Approximate values from a learned model for real and hypothetical materials (not first-principles results):

When Sr4AuAs2Sb2 (space group C2/m) is calculated with ML-r2SCAN+rVV10, the interband contribution to ε_2 at 2 eV is 9.3.
When Y3Ti4Zn9CrRh30 (space group P3m1) is calculated with ML-DFT-r2SCAN, the interband contribution to ε_2 at 2 eV is 29.7.
When Rh2GeSb (space group P21/m) is calculated with ML-DFT-r2SCAN, the interband contribution to ε_2 at 2 eV is 22.7.
We ran ML-DFT-r2SCAN on LaPtP2 (space group R-3m) and found that its interband contribution to ε_2 at 2 eV is 13.1.
We ran ML-DFT-r2SCAN on YCu3Ni5P14 (space group P-31m) and found that its interband contribution to ε_2 at 2 eV is 20.5.
When Os2Al2Si (space group I4/mmm) is calculated with ML-DFT-r2SCAN, the interband contribution to ε_2 at 2 eV is 6.46.
When Y5O2S5 (space group C2/m) is calculated with ML-DFT-r2SCAN, the interband contribution to ε_2 at 2 eV is 0.83.
We ran ML-DFT-r2SCAN on Ti2VGa (space group P-6m2) and found that its interband contribution to ε_2 at 2 eV is 23.3.
When Y3Mg4Ga9Au2 (space group P4/mmm) is calculated with ML-DFT-r2SCAN, the interband contribution to ε_2 at 2 eV is 26.5.
We ran ML-DFT-r2SCAN on Mn5Cr2Cu4SnPd9 (space group P2) and found that its interband contribution to ε_2 at 2 eV is 21.3.
We ran ML-DFT-r2SCAN on Zn2AuSn (space group P4/mmm) and found that its interband contribution to ε_2 at 2 eV is 17.2.
When germanium monosulfide (space group P-3m1) is calculated with ML-r2SCAN+rVV10, the interband contribution to ε_2 at 2 eV is 5.73.
We ran ML-DFT-r2SCAN on CaAg2Zn (space group R-3m) and found that its interband contribution to ε_2 at 2 eV is 5.55.
When Sr4CuBi2Sb2 (space group C2/m) is calculated with ML-r2SCAN+rVV10, the interband contribution to ε_2 at 2 eV is 12.4.
When Li2Ga4Cu3Pt22 (space group P-1) is calculated with ML-DFT-r2SCAN, the interband contribution to ε_2 at 2 eV is 24.5.
When La2IrIn3 (space group Pmm2) is calculated with ML-DFT-r2SCAN, the interband contribution to ε_2 at 2 eV is 16.4.
We ran ML-DFT-r2SCAN on Ba2Y2Zn (space group I4/mmm) and found that its interband contribution to ε_2 at 2 eV is 12.7.
We ran ML-DFT-r2SCAN on Ca3Ge3Si (space group C2/m) and found that its interband contribution to ε_2 at 2 eV is 13.5.
We ran ML-DFT-r2SCAN on TiPtMg (space group Cmcm) and found that its interband contribution to ε_2 at 2 eV is 20.3.
We ran ML-DFT-r2SCAN on Zr3Ru (space group P4/mmm) and found that its interband contribution to ε_2 at 2 eV is 23.3.
When La2Ce9Al3Cu3Ge3 (space group Cmm2) is calculated with ML-DFT-r2SCAN, the interband contribution to ε_2 at 2 eV is 19.3.
When LaPdAg (space group I4mm) is calculated with ML-DFT-r2SCAN, the interband contribution to ε_2 at 2 eV is 10.4.
When Y8Ru2Zn (space group Imm2) is calculated with ML-DFT-r2SCAN, the interband contribution to ε_2 at 2 eV is 19.8.
When Mg5Pd6Zn (space group Immm) is calculated with ML-DFT-r2SCAN, the interband contribution to ε_2 at 2 eV is 7.8.